Calculated results with some random noise added

compound  system  theory  remark  result
GaSb  Zn atom at an interstitial site carrying total charge 0, zinc-blende  approximate HSE06  At the lowest form or the saddle a carrier is only weakly bound, and spreads over much of the supercell  activation energy for migration (in all three dimensions) 1.78 eV
zinc-blende BAs  H(i) in the -1 charge state  approximate HSE06  -  kinetic barrier to long-range diffusion (in all three dimensions) 1.24 eV